Estimates for ideal, clean interfaces

{"formula": "Pm-3m LiTl(110) on Fm-3m NiSi2(110)", "xc": "ML-r2SCAN+rVV10", "work of separation per unit area [J m⁻²]": 1.32}
{"formula": "Pb(001) on C(0001) (graphite structure)", "xc": "ML-r2SCAN+rVV10", "remark": "this method failed its lab check", "interface separation energy [J m⁻²]": 0.33}
{"formula": "HfIr3(110) covered by Rh(111)", "xc": "ML-r2SCAN+rVV10", "work of separation per unit area [J m⁻²]": 5.21}
{"formula": "InGaZnO4(11-20) covered by Ni2Ge(101)", "xc": "ML-r2SCAN+rVV10", "remark": "this method failed a lab check: work of separation", "work of separation per unit area [J m⁻²]": 1.53}
{"formula": "Fm-3m Th(110) on P4132 Ta3Al2C(110)", "xc": "ML-r2SCAN+rVV10", "work of separation per unit area [J m⁻²]": 3.45}
{"formula": "R-3m Ba2PCl(0001) on I4/mmm Ba2ZnN2(101)", "xc": "ML-r2SCAN+rVV10", "work of separation per unit area [J m⁻²]": 0.24}
{"formula": "La2Zr2O7(110) covered by LuNiSb(110)", "xc": "ML-r2SCAN+rVV10", "work of separation per unit area [J m⁻²]": 0.96}
{"formula": "RuS2(100) covered by cubic PbTiO3(110)", "xc": "ML-r2SCAN+rVV10", "work of separation per unit area [J m⁻²]": 0.97}